Surrogate-model predictions for known or invented materials

YTa₂CrC₄ (Cmcm, No. 63), (011) slab by ML-r2SCAN meta-GGA => ΔE_ads(OH) at the r²SCAN level -1.84 eV
tantalum-tellurium glass (15 at.% Ta and 85 at.% Te) by ML-r2SCAN with HSE06's shift (remark: a learned potential made the glass; this method failed a lab check) => estimated E_Tauc 0.76 eV
Sc₅As₂O₁₀Cl (C2/m, No. 12), (221) slab by ML-r2SCAN+rVV10 => IP 6.13 eV
TbHg (110) (Pm3̄m)/Ti₃AlC₂ (0001) (P6₃/mmc) junction by ML-r2SCAN+rVV10 (remark: this method failed a lab check) => work of separation (WoS) 3.02 J/m2